Estimates, from a fitted model

For each compound: ML-estimated fundamental band gap [electron volts]; ML-estimated bulk modulus B [GPa]
Ge3.96Si0.04P2.65, 1.07 51
LuHg3Br9, 3.26 14.6
Bi3CdK9Se10, 1.71 18.5
K4AlCr4Pd2Se24, 1.00 23.0
Ca0.03Sr1.97NiWO6, 3.18 153
Al0.83Tl0.17N, 3.55 185
PbHfS2.95Te0.05, 1.40 37.1
Zr1.42Sb0.58N3.03O0.12, 2.03 185
Ge4H3HgBr2O2, 2.50 17.9
Tl2SiAg2Se4, 1.77 27.1
WS1.1Se0.9, 1.84 56
Ca2Al0.15Ni0.85OsO6, 0.37 168
ZnCo0.04Al0.96PO, 2.34 102
Si0.95Ge0.05O2, 8.18 43.5
Ca2YO4 [I41/a], 5.01 116
KRb2Bi2AuBr12, 2.05 14.0